Estimates, from a fitted model

Columns: ML-estimated band gap [eV]; ML-estimated volume per atom [Å³]
cesium tetrabromogallate (CsGaBr4): 4.7 37.4
KTc0.95Re0.05O4 (I4_1/a, tetragonal): 3.5 16.94
Ba1.724H2.447S0.02Cl0.98 (P-3m1, trigonal): 3.1 21.3
InBaCuSe3: 1.8 26.7
Na2CaMgSi3O9: 7.1 11.92
Rb0.9K0.1NdMo2O8: 3.8 15.46
Mo0.1Sn0.9SiS3: 2.2 23.8
KGeIO6 (P312, trigonal): 4.0 14.55
Cs2AgBiBr5.7I0.3 (Fm-3m): 2.2 36.6
NiTi5Er3K3O17: 2.8 12.22
In0.55Sn0.45Te: 0.47 31.3
Cs3As0.4V0.6S4: 2.1 34.6
Co2Sb2O2Se3: 1.1 19.15
Na3ZnCo5O10: 1.5 10.07
Rb0.98Tl0.02TbSe2: 2.9 30.6
K0.8Na1.2ZnO2: 3.5 14.75